Cmcm Sr2Ta2O7(010) on I41/amd LuPO4(100) by ML-r²SCAN+rVV10 with HSE06 band edges → conduction band lineup (Sr₂Ta₂O₇ measured from LuPO₄) -3.77 eV